ML-r²SCAN gives Ta₇AlCr₄Fe₄ (space group P4/mmm) a magnetic moment of 0.04 μB per atom.
ML-r²SCAN predicts that Sr₃GeO₅ (space group P4/ncc) has an electronic polarisability of 14 Å³ per formula unit.